Surrogate-model predictions

Within ML-estimated HSE06, a vacancy left by a missing O atom as a nearest neighbour of the H interstitial in quartz (SiO2) [P3221] is found to have a neutral-state association energy of 1.08 eV.
Within ML-estimated HSE06, the first-neighbour pair formed by the P-on-Hf substitution and substitutional La on the Hf site in monoclinic HfO2 [P21/c] is found to have a binding energy (Fermi level at mid-gap) of 0.92 eV.
Within ML-predicted HSE06, a Mn interstitial complexed with a vanadium interstitial in germanium (remark: shallow levels aren't counted) is found to have a (2+/+) double donor level above the valence band of 0.31 eV.
Within surrogate HSE06, a V_O vacancy next to a Na atom at an interstitial site in HfZrO4 [Pc] (an ordered alloy) (remark: shallow levels aren't counted) is found to have a -1/-2 charge-state transition energy above the VBM of 5.49 eV.
Within surrogate HSE06, C on N's site next to Mn on Al's site in wurtzite AlN [P63mc] is found to have a fixed-charge binding energy for C_N(-1) + Mn_Al(-1) → C_N–Mn_Al(-2) of -0.81 eV.
The Fe_Al-La_Al pair in α-Al2O3 was studied in surrogate HSE06 (remark: shallow levels aren't counted), where its -1/-2 level, VBM-referenced equals 7.37 eV.
Within surrogate HSE06, the Si_C substitutional defect in the first coordination shell of interstitial Na in 4H-SiC is found to have an association energy for Si_C(0) + Na_i(+1) → Si_C–Na_i(+1) of 0.27 eV.
The B_Zn-Ca_Zn complex in zinc-blende ZnTe was studied in ML-estimated HSE06, where its fixed-charge binding energy for B_Zn(-1) + Ca_Zn(0) → B_Zn–Ca_Zn(-1) equals 0.27 eV.
C on the Ga site next to Na replacing a Ga atom in wurtzite GaN [P63mc] was studied in ML-estimated HSE06, where its binding energy of the pair in charge state -1 equals 1.67 eV.
Within ML-r2SCAN, vacancy-mediated Ti_Be (V_Be partner) carrying total charge 0 in BeO [P63mc] (wurtzite) is found to have a migration barrier of 2.28 eV.
Within estimated r2SCAN, vacancy-assisted Sb on Ga sites (with V_Ga), q = -1 in Ga2O3 (β-phase) is found to have a migration barrier of 2.96 eV.
Within ML-HSE06, a nearest-neighbor pair of Te replacing an As atom and Hf replacing a Ga atom in zinc-blende GaAs [F-43m] (remark: shallow levels aren't counted) is found to have a +2/0 charge-state transition energy above the VBM of 1.21 eV.
Within estimated HSE06, a C_O substitution next to Y on the Ti site in anatase TiO2 [I41/amd] is found to have a binding energy (positive if they attract) (C_O(+2) + Y_Ti(-1) → C_O–Y_Ti(+1)) of 0.27 eV.
Within ML-HSE06, Na at a Sn site paired with interstitial Be in litharge-type SnO is found to have a binding energy when E_F lies at the valence band's top of 0.9 eV.
The Zn_Cu-Ni_i pair in cuprite (Cu2O) was studied in surrogate HSE06, where its binding energy of the pair in charge state 0 equals 0.35 eV.
Within estimated HSE06, the Sb_Ce-Cu_i complex in fluorite CeO2 (remark: shallow levels aren't counted) is found to have a ε(+4/+3) referenced to the valence band edge of 0.42 eV.
One Sc atom in place of a host Si atom and interstitial Cl side by side in diamond cubic Si was studied in ML-estimated HSE06 (remark: shallow levels aren't counted), where its transition level above valence band (+1/0) equals 0.12 eV.
Within ML-estimated HSE06, a defect pair of aluminum replacing zinc and vanadium in an interstitial position in zinc-blende ZnS [F-43m, No. 216] is found to have a binding energy of the complex for neutral defects (isolated defects minus complex) of 0.93 eV.
An extra, interstitial N atom beside a Te atom occupying a P site in zinc-blende InP [F-43m] was studied in ML-predicted HSE06, where its fixed-charge binding energy (q = +2) equals -0.45 eV.
Within ML-r2SCAN, Co(i) in the +1 charge state in ZrO2 (monoclinic) is found to have a hopping barrier for long-range diffusion of 2.85 eV.
Within ML-estimated HSE06, the nearest-neighbour pair of the O monovacancy and S at a site normally held by O in bixbyite In2O3 is found to have a binding energy of the pair in charge state +8 of -2.74 eV.
Within ML-HSE06, F on Te's site next to W on Cd's site in zinc-blende CdTe [F-43m] (remark: shallow levels aren't counted) is found to have a 0/-1 charge-state transition energy above the VBM of 1.44 eV.
The In_Si-Li_Si complex in β-Si3N4 was studied in ML-HSE06 (remark: shallow levels aren't counted), where its CBM-referenced depth of ε(-1/-2) equals 4.22 eV.
Within ML-predicted HSE06, the P interstitial carrying total charge +1 in quartz-type GeO2 is found to have a hopping barrier for long-range diffusion of 1.39 eV.
Within ML-predicted HSE06, the Si_C-Cr_i pair in C [Fd-3m] is found to have a binding energy of the 0 complex of 0.79 eV.
Within ML-estimated HSE06, a Ge substitutional on B adjacent to a vanadium interstitial defect in h-BN is found to have a binding energy (neutral pair from neutral constituents, positive means attraction) of 3.19 eV.
Within surrogate HSE06, the C_Si-Mn_i pair in SiGe, ordered as zinc blende (the real alloy is random) is found to have a binding energy (positive if they attract) (C_Si(0) + Mn_i(+1) → C_Si–Mn_i(+1)) of 0.34 eV.
Within estimated HSE06, a gallium atom occupying an oxygen site next to an extra, interstitial lithium atom in hexagonal La2O3 (remark: shallow levels aren't counted) is found to have a (+4/+2) level measured from the valence band maximum of 2.65 eV.